Surrogate-model predictions

orthorhombic Fe3C(010)/rhombohedral SnSb2Te4(0001) junction by ML-r2SCAN+rVV10 (remark: this method failed a lab check: work of separation) -> work of separation per unit area 1.64 J/m²
hexagonal Ti(10-11)/hexagonal Ti3Al(20-21) junction by ML-r2SCAN+rVV10 -> work of separation per unit area 4.65 J/m²
Imma BaAg2(112) on P6/mmm TaB2(10-11) by ML-r2SCAN+rVV10 -> work of separation per unit area 1.74 J/m²
cubic Cr(110)/cubic CsAu(100) junction by ML-r2SCAN+rVV10 (remark: this method failed a lab check: work of separation) -> work of separation per unit area 1.47 J/m²
tetragonal CoGa3(001)/tetragonal AgGaSe2(101) junction by ML-r2SCAN+rVV10 (remark: this method failed a lab check: work of separation) -> work of separation per unit area 1.34 J/m²
hexagonal NbB2(0001)/rhombohedral RbDyO2(10-11) junction by ML-r2SCAN+rVV10 (remark: this method failed a lab check: work of separation) -> work of separation per unit area 0.71 J/m²
cubic MgAu(111)/tetragonal CuAlSe2(110) junction by ML-r2SCAN+rVV10 (remark: this method failed a lab check: work of separation) -> work of separation per unit area 0.98 J/m²
cubic Mo3Ga(111)/tetragonal MoSi2(110) junction by ML-r2SCAN+rVV10 -> work of separation per unit area 4.16 J/m²
monoclinic Cu6Sn5(001)/orthorhombic YSi(001) junction by ML-r2SCAN+rVV10 -> work of separation per unit area 2.13 J/m²
Fm-3m RbF(100) on Fm-3m K2Se(111) by ML-r2SCAN+rVV10 -> work of separation per unit area 0.22 J/m²
tetragonal Zr3Ge(100)/SiO2(001) [I-42d] junction by ML-r2SCAN+rVV10 (remark: this method failed a lab check: work of separation) -> work of separation per unit area 2.76 J/m²
rhombohedral HgIn(01-12)/rhombohedral KTbS2(10-14) junction by ML-r2SCAN+rVV10 (remark: this method failed a lab check: work of separation) -> work of separation per unit area 0.63 J/m²
P4/mbm Nb3Si2(111) on Pna21 BeSiN2(100) by ML-r2SCAN+rVV10 (remark: this method failed a lab check: work of separation) -> work of separation per unit area 3.08 J/m²
hexagonal Zr(10-10)/cubic Bi12GeO20(100) junction by ML-r2SCAN+rVV10 (remark: this method failed a lab check: work of separation) -> work of separation per unit area 4.34 J/m²
orthorhombic ZrSi(010)/cubic Cu3Au(111) junction by ML-r2SCAN+rVV10 -> work of separation per unit area 2.83 J/m²
cubic Ni(111)/trigonal TiTe2(0001) junction by ML-r2SCAN+rVV10 -> work of separation per unit area 1.62 J/m²
Fm-3m LaMg3(111) on P3112 V6C5(0001) by ML-r2SCAN+rVV10 -> work of separation per unit area 3.29 J/m²
monoclinic Ni3Sn4(001)/TaN(11-20) [P-62m] junction by ML-r2SCAN+rVV10 -> work of separation per unit area 1.89 J/m²
W(100) [Im-3m]/monoclinic Ta2O5(110) junction by ML-r2SCAN+rVV10 (remark: this method failed a lab check: work of separation) -> work of separation per unit area 2.41 J/m²
cubic Ir3Ge7(100)/tetragonal Cu2ZnGeTe4(001) junction by ML-r2SCAN+rVV10 (remark: this method failed a lab check: work of separation) -> work of separation per unit area 1.32 J/m²
hexagonal Pd2Si(11-21)/hexagonal Re(0001) junction by ML-r2SCAN+rVV10 -> work of separation per unit area 4.21 J/m²
cubic Pt(111)/cubic HfIr3(110) junction by ML-r2SCAN+rVV10 -> work of separation per unit area 4.76 J/m²
tetragonal Cu2ZnGeS4(001)/rhombohedral MoS2(0001) junction by ML-r2SCAN+rVV10 -> work of separation per unit area 0.37 J/m²
TiN(001) on NiSi(210) by ML-r2SCAN+rVV10 (remark: this method has passed no lab check, and failed one on pairs that react) -> interface separation energy 1.86 J/m²
Pb(111) on CoSi(001) (FeSi structure) by ML-r2SCAN+rVV10 (remark: this method has passed no lab check, and failed one on pairs that react) -> interface separation energy 1.62 J/m²
orthorhombic CoGe2(110)/hexagonal WN(10-10) junction by ML-r2SCAN+rVV10 -> work of separation per unit area 1.77 J/m²
Ta(110) on NiGe(111) by ML-r2SCAN+rVV10 (remark: this method has passed no lab check, and failed one on pairs that react) -> interface separation energy 4.01 J/m²
cubic Ca3BiN(100)/cubic KCl(100) junction by ML-r2SCAN+rVV10 -> work of separation per unit area 0.4 J/m²
tetragonal BaNb4O6(001)/tetragonal SnO2(110) junction by ML-r2SCAN+rVV10 (remark: this method failed a lab check: work of separation) -> work of separation per unit area 1.54 J/m²
cubic LaRu2(100)/orthorhombic Bi2TeO5(100) junction by ML-r2SCAN+rVV10 (remark: this method failed a lab check: work of separation) -> work of separation per unit area 1.58 J/m²
cubic ZrRh3(110)/orthorhombic SrSn(111) junction by ML-r2SCAN+rVV10 -> work of separation per unit area 2.9 J/m²
tetragonal CuGaSe2(101)/orthorhombic SrBi2Ta2O9(110) junction by ML-r2SCAN+rVV10 -> work of separation per unit area 0.8 J/m²